# Estimates from a network trained on simulations for possibly hypothetical materials

Q: What does ML-r²SCAN+rVV10 give for PSe2 [C2/m]?
A: The compression modulus is 27 GPa.